As₄BiLa₃O₁₆ (Fdd2, No. 43) | ML-DFT-r2SCAN | vibrational free energy (50 K) 66.9 meV/atom
CsBePO4 (Pnma) | ML-DFT-r2SCAN | vibrational free energy (50 K) 91.5 meV/atom
Rb₂C₃O₃N₃H (Cmcm, No. 63) | ML-DFT-r2SCAN | vibrational free energy (50 K) 130.2 meV/atom
RhTe₄V (Cm, No. 8) | ML-DFT-r2SCAN | vibrational free energy (50 K) 24.4 meV/atom